Estimates, from a fitted model

For each compound: ML-estimated fundamental gap [eV]; ML-estimated high-frequency dielectric constant; ML-estimated static dielectric constant; ML-estimated bulk modulus [GPa]
Na6ZnS4: 3.44 3.54 8.2 33
NaCBrO: 4.44 2.52 5.0 14
HgBi2S2Br3: 2.09 7.5 38.7 26
K$_{2}$Ga$_{2}$GeS$_{6}$: 3.21 4.20 8.3 23
Gd$_{0.03}$Ce$_{0.97}$O$_{2}$: 3.23 5.6 23.6 210
GaSb$_{0.75}$P$_{0.25}$: 0.94 13.0 15.1 65
Mg$_{3}$Ga$_{3}$As$_{5}$Pb$_{2}$S$_{8}$: 1.76 8.0 19.4 45
Rb$_{0.92}$Cs$_{0.08}$NbGeS$_{5}$: 1.87 5.9 18.1 25
Ga$_{0.3}$In$_{0.7}$Te: 0.45 13.8 24.8 27
SnH$_{5}$CI$_{2.85}$Br$_{0.15}$N$_{2}$: 1.56 4.07 7.3 10
Cu2CdGeS2.32Se1.68 [Pmn21]: 1.72 7.5 10.8 72
SmCdO$_{2}$: 2.73 5.00 19.2 110
Bi$_{2}$Se$_{1.83}$Te$_{1.17}$: 0.24 26.3 97 42
V$_{2}$(F$_{4}$TeO$_{6}$)(F$_{6}$TeO$_{6}$)·2H$_{2}$O: 2.83 2.78 5.3 15
BaBi$_{2}$S$_{5.6}$O$_{0.4}$: 1.42 7.7 28.8 36
SrZnSeO: 3.07 4.61 10.4 65
Cu$_{0.02}$Zr$_{0.98}$O$_{2}$: 5.03 4.78 23.4 180
Na$_{5}$ReN$_{4}$: 2.34 3.90 8.9 43
Cu0.635Yb0.372Ga0.248Ge0.375S2: 1.85 6.7 12.0 64
Dy$_{3}$CoGaO$_{7}$: 2.98 3.87 14.7 160
Br0.05I0.95: 1.20 7.3 5.3 9
La0.75Ce0.25Br3: 3.83 3.65 9.8 30
CuHgGeS$_{4}$: 1.63 7.4 13.8 52
Li$_{2}$Sr$_{0.99}$Pt$_{0.01}$SnS$_{4}$: 2.99 4.72 11.1 39
Ba$_{0.61}$Sr$_{0.39}$O: 4.56 3.69 31.7 80
NbAg$_{3}$Se$_{4}$ [P-43m]: 2.06 5.4 5.9 23
InHgAlSe$_{4}$: 1.98 6.9 12.1 37
BiBr0.6Cl0.4O [P4/nmm]: 2.84 6.1 43.9 48
Ba$_{4}$Bi$_{3}$Se$_{8}$Cl: 1.00 9.5 42.6 38
Gd$_{0.1}$Ti$_{0.9}$O$_{2}$: 3.25 5.7 45.1 190
Ba$_{0.88}$Sr$_{1.12}$ZnWO$_{6}$: 3.59 4.33 25.0 140
K$_{3}$La$_{0.98}$Ce$_{0.02}$P$_{2}$O$_{8}$: 7.58 2.70 9.6 59